Estimates from a network trained on simulations.

We ran ML-r2SCAN on As2Mn3Sr (C2/m) and found that its formation enthalpy is -0.69 eV/atom.
When the Ni (111)–molybdenum disilicide-structured WSi2 (110) interface is calculated with ML-r²SCAN+rVV10 (remark: this method failed a lab check), the separation work is 4.63 J/m².